Learned estimates of DFT results for known or invented materials (not simulated directly)

[ML-r2SCAN+rVV10] CoTiW2S6 (#189): estimated band gap = 0.00 eV
[ML-r2SCAN and HSE06] CaYS2(S2) (#8): high-frequency dielectric constant ε_∞ = 5.25
[ML-r2SCAN] Zn3MgAl8O16 (#10): estimated band gap = 4.65 eV
[ML-r2SCAN] BaLaGa4 (Immm): estimated band gap = 0.00 eV
[ML-r2SCAN+D3] Sb0.39Te0.32As0.15Si0.14 glass (remark: a learned potential made the glass): estimated electronic gap not counting tail states = 1.03 eV
[ML-r2SCAN] CsP3O8 (#2): electronic part of the relative permittivity at the r²SCAN level = 2.40
[ML-r2SCAN] (111) Y2InAlC surface (#123): work function = 3.64 eV
[ML-r2SCAN] (21-30) Ca2Sb12Pt7 surface (#174): surface formation energy = 0.67 J m⁻²
[ML-r2SCAN+rVV10] MgUCl4O2 (#4): modulus of rigidity = 12.2 GPa
[ML-r2SCAN with HSE06's shift] Bi0.58P0.42O1.92 glass (remark: a learned potential made the glass; this method failed a lab check): estimated optical gap E_opt from Tauc extrapolation = 4.16 eV
[ML-DD-RSH-CAM] MnCo3Te4 (#215), point defect Te(Mn) (remark: further charges may be stable): (0/+1) thermodynamic transition level above the valence band edge = 0.77 eV
[ML-r2SCAN+rVV10] Ti3I2N3Cl (P4/mmm): modulus of rigidity = 29.0 GPa
[ML-r2SCAN with HSE06's shift] silicon aluminum tantalum oxynitride glass (Si0.6Al0.23Ta0.17O1.133N0.558) (remark: a learned potential made the glass; this method failed a lab check): estimated optical gap E_opt from Tauc extrapolation = 4.06 eV
[ML-r2SCAN+rVV10] Sn2TeSe2 (#9): isotropic average of the lattice thermal conductivity tensor at 300 K without isotopic disorder (phonon Boltzmann equation, r2SCAN meta-GGA) = 0.43 W m⁻¹ K⁻¹
[ML-r2SCAN+rVV10] Al(111) deposited on Sn-terminated CaSnO3(010) (orthorhombic perovskite type) (remark: this method failed a lab check): reversible work per unit area to separate the interface into two free surfaces = 2.20 J m⁻²
[ML-r2SCAN with HSE06 band edges] Nb3Os/c-BN(001) interface (remark: this method failed a lab check): Φ_Bn = 3.39 eV